Estimates for ideal, clean interfaces

interface between Zn(0001) and Ta-ended 211 MAX-type Ta2AlC(0001) by surrogate r2SCAN+rVV10 (remark: this method has passed no lab check, and failed one on pairs that react) -> separation work 3.54 J m⁻²
Al2O3(100) [C2/m] covered by Ba2ZnN2(001) [I4/mmm] by surrogate r2SCAN+rVV10 -> ideal work of separation (W_sep) 0.55 J m⁻²